crystal & method & remark & electron barrier from the first layer into the second [eV] \\
\hline
InAs$_{0.8125}$Sb$_{0.1875}$/Al$_{0.8125}$Ga$_{0.1875}$Sb heterojunction, pseudomorphic on GaSb(110) & ML-HSE06 with spin–orbit coupling & this method failed a lab check & 1.33 \\